FePdCo6 (P4/mmm)
functional: ML-DFT (r2SCAN)
stiffness coefficient c11: 263 GPa